# Learned estimates of DFT results for materials that may not exist (not calculations)

Cu(IO3)2·2H2O (P21/c) by ML-r2SCAN+rVV10 → average electron effective mass 19 m_e
P$_{2}$SnZn (I-42d), $\mathrm{Sn_{Zn}}$ by ML-r2SCAN with HSE06 band edges (remark: further charges may be stable) → (+1/0) charge transition level above the VBM 1.5 eV
MoO$_{3}$(100) [Pnma] with a SnO(001) [P4/nmm] overlayer by ML-r2SCAN+rVV10 with HSE06 band edges → VBM of the film relative to the substrate 2.9 eV
InAs(100)–NbGa$_{3}$ interface by ML-r2SCAN → interface energy 1.1 J/m2